Formula	Space group	Theory	r²SCAN orientation-averaged coefficient of linear thermal expansion at room temperature [ppm/°C]
LiNa4Ca4V4O16F	I-4	ML-r2SCAN, quasi-harmonic to first order	17.3
Ca2BN2	R-3m	ML-r2SCAN, quasi-harmonic to first order	11.3